A fitted model's guesses for real and hypothetical materials.

compound & symmetry & method & result \\
\hline
stillwellite-type barium borophosphate & - & ML-r2SCAN & hole mass 2.05 m0 \\
VBa3NaO6 & R-3c, rhombohedral & ML-r²SCAN, averaged at 300 K, over all directions & mean hole effective mass mh* 4.2 m0 \\
Ti2FeO6 & P4_2/mnm, tetragonal & ML-HSE06 & hole mass 1.56 m0 \\
GaScZnO4 & C2/c, monoclinic & ML-r²SCAN+rVV10 & hole mass 2.18 m0 \\
MgK4P14 & P2/c, monoclinic & ML-r2SCAN & hole mass 3.4 m0 \\
MgInAlF6 & P312 & ML-r2SCAN & hole mass 1.68 m0 \\
BiGa8Cr7Zn8Se16S16 & I222, orthorhombic & ML-r²SCAN+rVV10 & hole mass 3.10 m0 \\
C8H7NaO2Ga & P2_1/c, monoclinic & ML-r²SCAN+rVV10 & hole mass 8.9 m0 \\
LiSb2P3O12 & P2_1/c, monoclinic & ML-r2SCAN & hole mass 3.3 m0 \\
C34H30F4O2 & P-1, triclinic & ML-r²SCAN+rVV10 & hole mass 9.1 m0 \\
CoHPO3 & R-3, rhombohedral & ML-r²SCAN+U & hole mass 11.6 m0 \\
RuGaSr4O8 & Cmmm, orthorhombic & ML-r2SCAN & hole mass 4.3 m0 \\
Ga2In4TeSe2N12 & I4/m, tetragonal & ML-r²SCAN+rVV10, averaged at 300 K & mean hole effective mass mh* 1.87 m0 \\
KHo2WO6 & P21/c & ML-r2SCAN & hole mass 9.0 m0 \\
natroxalate (sodium ethanedioate) & - & ML-r2SCAN & hole mass 7.3 m0 \\
MnCaSrGeO6 & P4mm, tetragonal & ML-r²SCAN+U & hole mass 1.55 m0 \\
Sn3TiO8 & P3221 & ML-r²SCAN, averaged at 300 K, over all directions & mean hole effective mass mh* 9.3 m0 \\
Ba4Nb3O9 & P1 & ML-r2SCAN & hole mass 1.26 m0 \\
NiCr2Ta4O15 & P-4m2, tetragonal & ML-r²SCAN+U & hole mass 3.13 m0 \\
Ge14H16F3AgO2 & C2/m, monoclinic & ML-r²SCAN+rVV10 & hole mass 1.55 m0 \\
AlSi3C3N & P3m1, trigonal & ML-r2SCAN & hole mass 0.95 m0 \\
Y2CaPo4 & P2/m, monoclinic & ML-r²SCAN+rVV10 & hole mass 0.38 m0 \\
HfMg4S6 & C2/m, monoclinic & ML-r2SCAN & hole mass 0.93 m0 \\
AcLiOBr2 & P4/nmm, tetragonal & ML-r²SCAN+rVV10 & hole mass 2.40 m0 \\